Machine-learning estimates for possibly hypothetical materials (not calculations)

We ran ML-r2SCAN+U and HSE06 on Ga3CrO6 in R3m and found that its electronic permittivity is 3.90.